CsRu4Br11 (space group Pmma) was studied in ML-r²SCAN+rVV10, where its effective mass (holes) equals 5.6 m_0.
RbMn(PO<sub>4</sub>)<sub>2</sub> (space group P-1) was studied in ML-r²SCAN+U, where its effective mass (holes) equals 4.4 m_0.